Surrogate-model predictions

Calculations on HfMo2(110) grown on cubic TaN(100) with estimated r2SCAN+rVV10 yield a work of separation of 3.59 J m⁻².
Calculations on Fm-3m Ag(111) on P63/mmc Tc(0001) with estimated r2SCAN+rVV10 yield a work of separation of 3.09 J m⁻².
With estimated r2SCAN+rVV10, we obtain for P-3m1 Ag2F(01-11) on Pm-3m Pd3Sn(100) a work of separation of 2 J m⁻².
With estimated r2SCAN+rVV10, we obtain for FeB(001) grown on LaRh2(110) a work of separation of 3.24 J m⁻².
With estimated r2SCAN+rVV10, we obtain for ZrN(100) grown on Y3TaO7(010) (remark: this method failed a lab check: work of separation) a work of separation of 1.17 J m⁻².
Calculations on NbIr(101) grown on Nb(100) with estimated r2SCAN+rVV10 yield a work of separation of 4.25 J m⁻².
Calculations on SrPd2(111) grown on MoN(11-20) with estimated r2SCAN+rVV10 yield a work of separation of 2.68 J m⁻².
With estimated r2SCAN+rVV10, we obtain for Ti2Se(100) grown on MgCu2(110) a work of separation of 2.88 J m⁻².
Calculations on BaS(100) grown on BaS3(001) with estimated r2SCAN+rVV10 yield a work of separation of 0.31 J m⁻².
With estimated r2SCAN+rVV10, we obtain for HfO2(001) (Pbca) grown on B(01-12) a work of separation of 2.63 J m⁻².
Calculations on tetragonal HfO2(001) grown on Sb2AsS2(20-1) with estimated r2SCAN+rVV10 yield a work of separation of 0.43 J m⁻².
With estimated r2SCAN+rVV10, we obtain for ZnGeP2(110) grown on As2Te3(001) a work of separation of 0.46 J m⁻².
With estimated r2SCAN+rVV10, we obtain for Pnma Pt3Ge2(001) on Cmce FeSi2(110) (remark: this method failed a lab check: work of separation) a work of separation of 2.24 J m⁻².
With estimated r2SCAN+rVV10, we obtain for Pm-3m NbRh3(111) on Pm-3m Pd3Sn(100) a work of separation of 3.97 J m⁻².
With estimated r2SCAN+rVV10, we obtain for I4/mcm Ta2B(101) on P-6m2 ZrTe(10-10) a work of separation of 1.98 J m⁻².
Calculations on Zr2InN(0001) grown on YGe(111) with estimated r2SCAN+rVV10 yield a work of separation of 2.93 J m⁻².
With estimated r2SCAN+rVV10, we obtain for NdGa2(0001) grown on CdCl2(0001) (remark: this method failed a lab check: work of separation) a work of separation of 1.13 J m⁻².
Calculations on HoRh(110) grown on Ta2Se3(10-1) with estimated r2SCAN+rVV10 yield a work of separation of 1.82 J m⁻².
Calculations on P4/nmm LaSF(001) on Pm-3m Ca3SnO(110) with estimated r2SCAN+rVV10 yield a work of separation of 0.78 J m⁻².
With estimated r2SCAN+rVV10, we obtain for I4/mcm Mo5Ge3(100) on Fm-3m Au(111) a work of separation of 2.33 J m⁻².
With estimated r2SCAN+rVV10, we obtain for Sr(001) bonded to Ta-terminated tungsten carbide-type TaN(10−12) (remark: this method has passed no lab check, and failed one on pairs that react) a work of separation of 1.7 J m⁻².
Calculations on Ba(110) bonded to Al-terminated Ti2AlC(0001) with estimated r2SCAN+rVV10 (remark: this method has passed no lab check, and failed one on pairs that react) yield a work of separation of 1.49 J m⁻².
With estimated r2SCAN+rVV10, we obtain for P4/mmm FeNi(100) on Im-3m Cs(110) a work of separation of 0.95 J m⁻².
With estimated r2SCAN+rVV10, we obtain for bcc W(110) grown on Co2MnGa(111) a work of separation of 5.34 J m⁻².